Surrogate-model predictions

At the ML-HSE06 level, substitutional silicon on the hafnium sublattice beside scandium substituting for hafnium in monoclinic HfO2 (remark: shallow levels aren't counted) shows a -1/-2 ionization level above the VBM of 4.89 eV.